# ML estimates for materials that may not exist (not calculations)

Ti2GaNaO6 (Cm) was studied in ML-DD-r2SCANH with spin-orbit coupling, where its estimated energy gap equals 5.4 eV.
Within ML-HSE06, Sc2SiC (Cmcm) is found to have an estimated energy gap of 0.0 eV.
Within ML-HSE06, K2Rb3CsAs2 (P3m1) is found to have an estimated energy gap of 0.6 eV.
ZnMgCa2As2Se (R3m) was studied in ML-HSE06, where its estimated energy gap equals 1.8 eV.
Hg3MgTe6S3 (P-43m) was studied in ML-HSE06, where its estimated energy gap equals 0.9 eV.
Within ML-HSE06, V2ErNa3O8 (P2_1/c) (remark: 4f levels left out) is found to have an estimated energy gap of 5.2 eV.
Within ML-HSE06, AlMgBa2N3 (P-1) is found to have an estimated energy gap of 2.4 eV.
Within ML-HSE06, YAs2O4Cl (P4/mmm) is found to have an estimated energy gap of 2.5 eV.
Pb4Pa2Li3Cs3Se12 (C2/m) was studied in ML-HSE06, where its estimated energy gap equals 2.2 eV.
Within ML-HSEsol, Li4GeTe4 (Cmcm) is found to have an estimated energy gap of 1.2 eV.
Within ML-HSE06, CrZn3Ba3Sb3F23 (F222) is found to have an estimated energy gap of 3.7 eV.
SnBe8Cd7O16 (P1) was studied in ML-HSE06, where its estimated energy gap equals 1.6 eV.
C37H28O4 (I-4) was studied in ML-HSE06, where its estimated energy gap equals 4.1 eV.
Mo2AgLuO8 (I-4) was studied in ML-HSE06, where its estimated energy gap equals 3.3 eV.
Within ML-HSE06, Sc6AsO12 (R-3) is found to have an estimated energy gap of 0.0 eV.
Mg2Cu2OSe3 (C2) was studied in ML-HSEsol, where its estimated energy gap equals 0.0 eV.
Within ML-HSE06, Tc2TlRbO8 (P-3m1) is found to have an estimated energy gap of 4.2 eV.
Within ML-HSE06, CoTa7Ra3O19 (Pmc2_1) is found to have an estimated energy gap of 0.5 eV.
AlO4N (Pcca) was studied in ML-HSE06, where its estimated energy gap equals 5.0 eV.
RuCs4ClOF6 (Cc) was studied in ML-HSE06, where its estimated energy gap equals 2.9 eV.
GdCs2IO6 (Fm-3m) was studied in ML-HSE06, where its estimated energy gap equals 4.0 eV.
Within ML-HSE06, In2GaVSe6 (P21/m) is found to have an estimated energy gap of 1.5 eV.
Within ML-DD-r2SCANH with spin-orbit coupling, Y3Cr2SbO12 (P2) is found to have an estimated energy gap of 2.4 eV.
Na2SrCl4 (Cmc21) was studied in ML-HSE06, where its estimated energy gap equals 6.5 eV.
Within ML-HSE06, Mg5EuAs4 (P-3m1) is found to have an estimated energy gap of 0.9 eV.
Within ML-HSEsol, Cu2HfLu4O10 (P1) is found to have an estimated energy gap of 3.3 eV.
Ta3TiCu3O11 (Cc) was studied in ML-HSE06, where its estimated energy gap equals 2.7 eV.
Within ML-HSE06, Ca2BaGe5 (Fdd2) is found to have an estimated energy gap of 0.0 eV.
CuPtO3 (R-3) was studied in ML-HSE06, where its estimated energy gap equals 2.5 eV.
Within ML-HSE06, CdLaH5 (Imm2) is found to have an estimated energy gap of 2.0 eV.
Within ML-HSE06, BiAuKRb (Pnma) is found to have an estimated energy gap of 1.5 eV.
Ti2CaBaO6 (P-1) was studied in an ML model of an optimally tuned hybrid with spin-orbit coupling, where its estimated energy gap equals 5.7 eV.